| crystal | symmetry | case | theory | remark | result |
|---|---|---|---|---|---|
| Ga7ScSr2Se5S8 | #8 | - | ML-r2SCAN and r2SCAN+rVV10 | - | static k value 12.0 |
| In2CaBa2O6 | #139 | - | ML-r²SCAN | - | conduction-band effective mass 0.37 m_0 |
| Nb4Sr2Li2O13 | #139 | - | ML-r2SCANh | - | predicted E_gap 2.82 eV |
| Ta3C2 | P4/mbm | (100) surface | ML-r²SCAN | - | O adsorption energy (r2SCAN) -2.69 eV |
| a-Hf0.42Sc0.26Zr0.18La0.14Ox | - | - | ML-r²SCAN | a learned potential made the glass | DC dielectric constant 21.5 |
| (B,Nb)Ox-inserted amorphous SiO2/HfO2 (inserted cations: 50% B, 50% Nb) | - | - | ML-r²SCAN | a learned potential made the glass; this method failed a lab check; the HfO2 is largely crystalline | shift in threshold voltage -0.192 V |
| CoNb11 | #71 | - | ML-r²SCAN | - | bulk modulus B 173 GPa |
| VSi2–H-terminated diamond (110) interface | - | - | ML-r²SCAN | - | energy per unit interface area 1.31 J/m² |